Estimated by a model fitted to DFT

{"formula": "TiRe(100) on Nb3B2(100)", "xc": "surrogate r²SCAN+rVV10", "work of separation W_sep [J/m2]": 5.85}